# Properties predicted by machine learning for real and hypothetical materials (not calculations)

Calculations on the CuYOS(010) surface (space group Cm, monoclinic) (from the bulk band edges) with ML-r2SCAN meta-GGA yield an ionization energy of 4.26 eV.
With ML-r2SCAN meta-GGA, we obtain for the yttrium orthoaluminate(10-11) surface (space group P63/mmc, hexagonal) (from the bulk band edges) an ionization energy of 5.04 eV.
With ML-r2SCAN meta-GGA, we obtain for the Ge2SiO4(100) surface (space group Pnma, orthorhombic) (from the bulk band edges) an ionization energy of 5.81 eV.
With ML-r2SCAN meta-GGA, we obtain for the lutetium pyrosilicate(001) surface (space group P-1, triclinic) (from the bulk band edges) an ionization energy of 7.13 eV.
Calculations on the (010) surface of KSbS2 (space group C2/c) (from the bulk band edges) with ML-r2SCAN meta-GGA yield an ionization energy of 4.27 eV.
Calculations on the PdSi3P4(102) surface (space group I-42m, tetragonal) (from the bulk band edges) with ML-HSE06 hybrid DFT yield an ionization energy of 5.52 eV.
With ML-HSE06 hybrid DFT, we obtain for the Ra2PO2N2H(001) surface (space group Pnma, orthorhombic) (from the bulk band edges) an ionization energy of 3.54 eV.
Calculations on the Ra2SiO4(011) surface (space group Fddd, orthorhombic) (from the bulk band edges) with ML-r2SCAN meta-GGA yield an ionization energy of 4.09 eV.
Calculations on the Sc3Sb2AsSe9(001) surface (space group Pnma, orthorhombic) (from the bulk band edges) with ML-r²SCAN+rVV10 yield an ionization energy of 5.64 eV.
With ML-HSE06 hybrid DFT, we obtain for the VHgAg3O4(11-20) surface (space group R3m, rhombohedral) (from the bulk band edges) an ionization energy of 5.93 eV.
With ML-HSE06 hybrid DFT, we obtain for the Mn5O8(10-10) surface (space group P63mc, hexagonal) (from the bulk band edges) an ionization energy of 6.48 eV.
Calculations on the (11-1) surface of MgSnF6 (space group Cc) (from the bulk band edges) with ML-HSE06 hybrid DFT yield an ionization energy of 12.06 eV.